# Values estimated by a neural network for known or invented materials

Within ML-r2SCAN, AgBaIn$_3$ (I4mm, No. 107) is found to have an ω$_p$ of 5.21 eV.

the Rb$_2$S(110)/LiC(011) interface was studied in ML-r2SCAN+rVV10 with HSE06 band edges, where its VBO (Rb$_2$S relative to LiC) equals 1.77 eV.

The (010) surface of LaHf2Pt3Ga2Sc (Cmc21) was studied in ML-r2SCAN, where its vacuum work function equals 2.90 eV.

a Sn(101) contact to 1L WSi$_2$N$_4$ was studied in ML-r2SCAN+rVV10, where its ideal work of separation (unrelaxed) equals 0.29 J m⁻².

CuMg$_3$Sn$_3$Zn$_2$ (P3m1, No. 156) was studied in ML-r2SCAN, where its shear modulus equals 27.1 GPa.

Within ML-r2SCAN+U, Va$_{\mathrm{Co}}$ (q = 0) in BiCoO$_6$Se (P$\bar{3}$1c, No. 163) (at the Co-rich extreme) is found to have a formation enthalpy of 6.72 eV.

a V$_2$O$_5$(001)/Ca$_3$BN$_3$(110) stack, fit 2 was studied in ML-r2SCAN+rVV10 (remark: this method failed a lab check), where its work of separation (WoS) equals 1.40 J m⁻².

the Si(110)–GdB$_6$ interface, with segregated Sb was studied in ML-r2SCAN, where its interface energy per unit area equals 1.30 J m⁻².

Within ML-r2SCAN+rVV10, a Pd$_2$Si(0001)/rhombohedral Ga$_2$O$_3$(0001) stack (remark: this method failed a lab check) is found to have a work of separation (WoS) of 1.64 J m⁻².

Within ML-r2SCAN, KInF6 (Ia-3) is found to have a predicted electronic band gap of 3.74 eV.

the CdZnTe$_2$(001)–Ca$_2$N interface was studied in ML-r2SCAN with HSE06 band edges (remark: this method failed a lab check), where its n-SBH equals 0.12 eV.

Within ML-r2SCAN, Ti2O2N (Pmmn) is found to have a shear modulus of 110 GPa.

Within ML-DD-RSH-CAM, As on Pb's site in SrCa2Pb4S7 (I4/mmm) (remark: further charges may be stable) is found to have an E(0/-1) - E$_{VBM}$ of 1.19 eV.

Within ML-HSE06, Li on Fe's site in FeAsP (Pmn21) (remark: further charges may be stable) is found to have an E(0/-1) - E$_{VBM}$ of 0.48 eV.

WNiSi (Pnma) was studied in ML-r2SCAN, quasi-harmonic to first order, where its mean linear thermal expansion coefficient at room temperature from r2SCAN equals 7.3 ppm/°C.

Within ML-r2SCAN, As$_4$Fe$_3$Mn$_2$(121) (P4$_2$/m, No. 84) is found to have an E$_{surf}$ of 0.73 J m⁻².

Within ML-r2SCAN with HSE06 band edges, the α-Ga$_2$O$_3$(0001)–Nb$_3$Sb interface (remark: this method failed a lab check) is found to have an n-SBH of 0.64 eV.

Within ML-r2SCAN+rVV10, La$_2$Sb$_4$ScZr (P2/m, No. 10) is found to have a predicted electronic band gap of 0.00 eV.

Within ML-HSE06, Se$_{\mathrm{i}}$ in BeSe$_5$Sr$_4$ (I$\bar{4}$, No. 82) (remark: further charges may be stable) is found to have an E(+1/0) - E$_{VBM}$ of 0.47 eV.

A single bismuth impurity atom in body-centered tetragonal indium was studied in ML-r2SCAN, where its solution energy relative to the elemental solute equals 0.36 eV.

Hf3Pt on amorphous ZrO2 was studied in ML-r2SCAN (remark: a learned potential made the glass), where its work of separation W$_{sep}$ without relaxation equals 4.26 J m⁻².

CrNi$_3$PtSbSc$_4$W (Pmmm, No. 47) was studied in ML-r2SCAN, where its ω$_p$ equals 2.79 eV.

Within ML-HSE06 + SOC, Si0.34375Ge0.65625/Si0.46875Ge0.4375Sn0.09375 on Si0.4375Ge0.5625(001) (remark: this method failed a lab check) is found to have a CBO (Si$_{0.46875}$Ge$_{0.4375}$Sn$_{0.09375}$ relative to Si$_{0.34375}$Ge$_{0.65625}$) of -0.08 eV.

Within ML-r2SCAN+rVV10, Tl3LaY2S6 (C2/m) is found to have an effective hole mass of 0.39 m_e.

BiKMg(10$\bar{1}$3) (P6$_3$/mmc, No. 194) was studied in ML-r2SCAN+rVV10, where its E$_{vac}$ − E$_{VBM}$ equals 3.25 eV.

Within ML-r2SCAN with HSE06 band edges, N$_{\mathrm{P}}$ in iridium diphosphide (P2$_1$/c, No. 14) (at the chemical potential limit most favorable to the defect) (remark: further charges may be stable) is found to have a defect formation energy at mid-gap of 2.41 eV.

Va$_{\mathrm{K}}$ in ordered K$_{0.625}$Na$_{0.375}$Cl (R$\bar{3}$m, No. 166) was studied in ML-r2SCAN+rVV10 with HSE06 band edges (remark: further charges may be stable), where its E(0/-1) - E$_{VBM}$ equals 1.71 eV.

CaLa$_3$Se$_4$ (Pm$\bar{3}$m, No. 221) was studied in ML-HSE06, where its predicted electronic band gap equals 0.00 eV.

R-3m Ge4As2Te7(0001) on P4/n SrBr2(001), fit 2 was studied in ML-r2SCAN+rVV10 with HSE06 band edges, where its VBO (Ge$_4$As$_2$Te$_7$ relative to SrBr$_2$) equals 2.47 eV.

As$_3$SbSn$_2$Zn$_2$ (C2, No. 5) was studied in ML-r2SCAN, where its isotopically pure average lattice thermal conductivity at room temperature (r2SCAN, BTE) equals 13.3 W/m-K.

magnesium chromate(110) (Cmcm, No. 63) (from the bulk band edges) was studied in ML-r2SCAN, where its E$_{vac}$ − E$_{VBM}$ equals 9.77 eV.

a Cd(10$\bar{1}$0) contact to 1L MoSi$_2$N$_4$ was studied in ML-r2SCAN+rVV10 with HSE06 band edges (remark: this method failed a lab check), where its n-SBH equals 0.32 eV.